Surrogate-model predictions

ML-estimated HSE06 predicts that a single Se atom replacing O in the first coordination shell of substitutional Si on the Hf site in monoclinic HfO2 has a binding energy (positive if they attract) (Se_O(+6) + Si_Hf(0) → Se_O–Si_Hf(+6)) of 2.85 eV.